All results below come from a machine-learned surrogate that estimates what the named method would give; none is a calculation or measurement. Some random noise has been added.

[ML-estimated HSE06] The binding energy (drop in energy from two distant neutral defects to one neutral pair) for a pair of adjacent defects in hexagonal La2O3 comprising the O vacancy and the Be-on-La substitution is about 4.1 eV.
Evaluating the defect-defect binding energy for the nearest-neighbour configuration of the Al_i defect and an extra S atom between lattice sites in In0.5Ga0.5As, with In and Ga in alternate (001) planes (the real alloy is mostly random) (remark: all defects neutral) with ML-estimated HSE06 gives 1.01 eV.
The value we adopt for the ML-estimated HSE06 binding energy (drop in energy from two distant neutral defects to one neutral pair) of Au occupying one Zn site as a nearest neighbour of one Mn atom in place of a host Zn atom in zinc-blende ZnS is about 3.5 eV.
ML-estimated HSE06 pair binding energy for a complex of interstitial Cl and F at a site normally held by O at nearest-neighbour separation in wurtzite BeO (remark: all defects neutral): 5.07 eV.
With exchange and correlation described by ML-estimated HSE06, the association energy (energy released on pairing, with all species neutral) for an interstitial vanadium atom with Ga occupying one C site as its nearest neighbour in C (Fd-3m) is 5.56 eV.
For the neutral-pair binding energy (positive when the pair is more stable than its separate neutral parts) of a complex of the Ti-on-Si substitution and substitutional Ni on the Si site at nearest-neighbour separation in Si2N2O, ML-estimated HSE06 yields 0.87 eV.
Q: What is the ML-estimated HSE06 pair binding energy (neutral charge states, negative if unbound) for a single Ni atom replacing Si and Cl on the C sublattice on neighbouring sites in SiC (P63mc)? A: 4.63 eV.
The ML-estimated HSE06 prediction for the pair binding energy (energy of the isolated neutral defects minus that of the neutral pair) of TiO2 (I41/amd) containing a vacant O site and one H atom in an interstitial position as nearest neighbours is 1.20 eV.
Estimated defect-pair binding energy for a defect pair in CeO2 with an interstitial Cl atom next to one Zr atom in an interstitial position (remark: all defects neutral) (ML-estimated HSE06): 2.9 eV.
The ML-estimated HSE06 result for the neutral complex binding energy of Cl on the O sublattice in the first coordination shell of a single B atom replacing Sn in rutile SnO2 is 4.29 eV.
The ML-estimated HSE06 value of the neutral-state binding energy for Ti occupying one Hf site immediately neighbouring the C_i defect in HfSiO4 (I41/amd) is 1.69 eV.
The entry for one Sb atom in place of a host As atom as a nearest neighbour of an extra Mo atom between lattice sites in In0.5Ga0.5As, with In and Ga in alternate (001) planes (the real alloy is mostly random) records the ML-estimated HSE06 neutral-pair binding energy (positive when the pair is more stable than its separate neutral parts) as 0.5 eV.
Property: binding energy (drop in energy from two distant neutral defects to one neutral pair); system: the Li_i defect and the Bi_O substitutional defect in adjacent positions in the α-Al2O3 lattice; ML-estimated HSE06 value: about 3.6 eV.
Density functional theory with ML-estimated HSE06 puts the defect-pair binding energy (all species neutral, positive for attraction) for a defect pair in zinc-blende InP with substitutional Te on the P site next to a vacancy left by a missing P atom at 1.15 eV.
For the binding energy (drop in energy from two distant neutral defects to one neutral pair) of the Ag interstitial and an interstitial W atom side by side in polar orthorhombic HfO2, ML-estimated HSE06 yields 0.5 eV.
ML-estimated HSE06 puts the pair binding strength (energy by which the neutral pair lies below its separate neutral constituents) for Na at an interstitial site immediately neighbouring an extra O atom between lattice sites in fluorite CaF2 at 4.82 eV.
The entry for a complex of In substituting for Si and an extra Ti atom between lattice sites at nearest-neighbour separation in SiC (F-43m) records the ML-estimated HSE06 pair stabilization energy (energy saved by combining two neutral defects into a neutral complex) as 2.6 eV.
